Estimates, from a fitted model

Short answer: ML-estimated band gap E_g of Ba2ZnSi1.94Ge0.06S7 is 3.8 eV.

Short answer: ML-estimated band gap E_g of Zn2SnS4 is 2.9 eV.

Short answer: ML-estimated band gap E_g of Ba0.9Cd0.1Se is 2.9 eV.

Short answer: ML-estimated band gap E_g of Ba9Sc5O18 is 3.1 eV.

Short answer: ML-estimated band gap E_g of Ga0.9B0.1Te is 1.6 eV.

Short answer: ML-estimated band gap E_g of Y12GeO20 (I23, no. 197) is 6.3 eV.

Short answer: ML-estimated band gap E_g of Sn2I7 is 2.5 eV.

Short answer: ML-estimated band gap E_g of FeCu0.15Ag0.85S2 is 0.74 eV.

Short answer: ML-estimated band gap E_g of indium molybdate is 3.9 eV.

Short answer: ML-estimated band gap E_g of NaScSb2S6 is 2.5 eV.

Short answer: ML-estimated band gap E_g of barium zinc pyrovanadate is 2.7 eV.

Short answer: ML-estimated band gap E_g of Li7CoO5 is 2.4 eV.